Machine-learning estimates, not calculations

At the ML-predicted r2SCAN+rVV10 level, SbI3(0001) on a SrTiN2(001) substrate shows an ideal work of separation of 0.53 J/m².
At the ML-predicted r2SCAN+rVV10 level, CrSi2(10-10) on a Ba2BiSbO6(11-20) substrate shows an ideal work of separation of 2.45 J/m².
At the ML-predicted r2SCAN+rVV10 level, cubic C(100) on a ZnO(10-10) substrate shows an ideal work of separation of 2.67 J/m².
At the ML-predicted r2SCAN+rVV10 level, YB2(10-11) on a VNi3(001) substrate shows an ideal work of separation of 3.79 J/m².